Cs2AgTaS4 (space group Fddd) was studied in ML-r2SCAN and r2SCAN+rVV10, where its highest polar longitudinal optical phonon frequency equals 424 1/cm.
Within ML-DFT-r2SCAN, a neutral vacancy on the Se sublattice (VSe) in cubic Rh2MnSe4 (space group No. 227) (Se-rich) is found to have an unrelaxed E_form of 3.32 eV.
trigonal MoN6 (space group No. 164) was studied in ML-DFT-r2SCAN, where its √⟨v_F²⟩ equals 3.50 ×10⁵ m/s.
orthorhombic TiCd2O4 (space group No. 55) was studied in ML-r2SCAN shifted to the HSE06 gap, where its n_c(589 nm) equals 2.30.
La3InS6 (space group Cmc21) was studied in ML-r2SCAN+rVV10, where its estimated direct-gap volume deformation potential a_V equals 1.13 eV.
rhombohedral Ag2GaIn2Zn2Mg (space group No. 160) was studied in ML-DFT-r2SCAN, where its solar-weighted absorptance of an optically thick sample equals 20.1 %.
monoclinic Mg2Ca2AsPO (space group No. 8) was studied in ML-DFT-r2SCAN, where its maximum phonon gap equals 5 1/cm.
Within ML-DFT-r2SCAN, orthorhombic AlSrBa3 (space group No. 63) is found to have an elastic modulus c12 of 5 GPa.
Within ML-DFT-r2SCAN, Na4Np3CeS8 (space group R-3m) is found to have an electron mass m* in the basal (ab) plane of 0.53 m0.
trigonal Al72BiO72N23 (space group No. 156) was studied in ML-DFT-HSE06, where its estimated band gap with SOC equals 2.86 eV.
monoclinic ZnSrAs2O7 (space group No. 14) (at 300 K) was studied in ML-r2SCAN+U, where its heat-capacity-weighted anharmonic phonon linewidth as a percentage of frequency equals 2.46.
As incorporated on the Se sublattice (AsSe) in tetragonal ordered Mg0.5Hg0.5BeSe2 (space group No. 121) (in the growth that favours it most) was studied in ML-r2SCAN+rVV10 with HSE06 band edges (remark: further charges may be stable), where its formation energy at the VBM for charge state -1 equals 2.37 eV.
cubic Mg3AsCl3 (space group No. 221) was studied in ML-r2SCAN+rVV10 and r2SCAN, where its total infrared intensity equals 2280 km/mol.
Within ML-DFT-r2SCAN, orthorhombic ordered Na0.5Li0.5C6 (space group No. 47) is found to have an interband part of Im ε(ω) at a photon energy of 1.5 eV of 1.09.
Within ML-DFT-r2SCAN, rhombohedral Ni3Ge2S2 (space group No. 166) is found to have a vibrational Helmholtz free energy at 298 K of -12 meV atom⁻¹.
monoclinic Y6Ge2PS3 (space group No. 12) was studied in ML-DFT-r2SCAN, where its resistivity–mean free path product along the best axis equals 32.2 ×10⁻¹⁶ Ω m².